Approximate values: calculated results with some random noise added.

The approximate r²SCAN value of the energy required to form a vacancy for Au migration by the vacancy mechanism in Ir (Fm-3m, fcc, on Ir's site, paired with a vacancy of Ir) is about 1.56 eV.
Approximate HSE06 + SOC predicts the ΔEv (Al₀.₅Ga₀.₅P relative to GaP) for Al0.5Ga0.5P/GaP on Al0.5Ga0.5P(001) to be about -0.32 eV.
The entry for Al on Hf's site next to F on O's site in HfO2 (Pca21) records the approximate HSE Eb for neutral pair from neutral constituents (positive if bound) as about 5.3 eV.
If you need the migration energy along [1 0 1] for Pt diffusing interstitially in monoclinic zirconia (No. 14, q=+2), approximate r²SCAN gives 3.94 eV.
Approximate dielectric-dependent hybrid + SOC predicts the ΔEc (β-AlIn₀.₅Ga₀.₅O₃ relative to β-Ga₂O₃) for β-Ga2O3/β-AlIn0.5Ga0.5O3 on β-Al1.25In0.25Ga0.5O3(001) to be about -0.06 eV.
Going by approximate dielectric-dependent hybrid + SOC, the ΔEv (SrTiO₃ relative to CaHf₀.₇₅Ti₀.₂₅O₃) for the SrTiO₃/CaTi₀.₂₅Hf₀.₇₅O₃ heterojunction on SrTiO₃(001) should be about 0.5 eV.
According to approximate HSE, the metastable (-1/-2) charge transition level below the CBM for a defect pair of N replacing O and Zr replacing Sc in cubic scandium oxide equals about 0.06 eV.
Based on approximate r²SCAN, the migration energy along [1 0 0] for Pt migration by the interstitial mechanism in HfZrO4 (Pc, ordered ferroelectric, charge 0) is estimated at about 0.99 eV.
According to approximate HSE, the Eb for EF at the CBM (positive if bound) for a defect pair of Hf replacing In and an O monovacancy in IGZO (InGaZnO₄) (No. 10, an ordered alloy) equals -0.1 eV.
